Machine-learning estimates, not calculations

With ML-predicted r2SCAN+rVV10, we obtain for the AlGaN₂(010) [wurtzite (10-10)]/Cu₂MgSiSe₄(010) interface an ideal work of separation of 0.68 J m-2.